Surrogate-model predictions

{"formula": "cubic yttrium(III) oxide", "sg": "Ia-3, No. 206", "case": "Zn_Y-O_i pair", "xc": "ML-HSE06", "pairing energy ((Zn_Y-O_i)^{•} formed from Zn_Y^{•} + O_i^{×}, energy released on pairing) [eV]": 1.25}